Estimates from a network trained on simulations for real and hypothetical materials.

formula, space group, functional, hydrostatic bulk modulus [GPa]
hafnium titanium nitride HfTi7N, No. 60, ML-r²SCAN, 128
Mg7Sc7Ga8Au2 intermetallic, No. 189, ML-r²SCAN, 73
Li3SF, No. 91, ML-r²SCAN, 46
tungsten copper oxide WCuO3, No. 150, ML-r²SCAN, 116